Estimates from a network trained on simulations for possibly hypothetical materials (not simulated directly):

| crystal | functional | density (d) [g cm⁻³] |
|---|---|---|
| amorphous Ge18Si11Ga5Te66 | an ML model of a learned potential | 4.94 |
| non-crystalline GaAsTeSe (atomic ratio Ga:As:Te:Se = 14:4:9:73) | an ML model of a learned potential | 4.50 |